The room-temperature ML-estimated lattice constant a for R-3c TlSmS3 is approximately 9.60 angstroms.